ML estimates for possibly hypothetical materials

[ML-hybrid DFT (HSE06)] Ga2H3O9P3 [P63/m], (11-20) slab, from the bulk band edges: ionization potential = 9.2 eV
[ML-r²SCAN+rVV10] InRhSe3 [R-3], (14-50) slab, from the bulk band edges: ionization potential = 5.5 eV
[ML-r²SCAN+rVV10] K2Se5 [P212121], (1 0 1) slab, from the bulk band edges: ionization potential = 4.6 eV
[ML-r²SCAN+rVV10] Cl6ErNa3 [P21/c], (1 0 -1) slab, from the bulk band edges (remark: 4f levels left out): ionization potential = 8.1 eV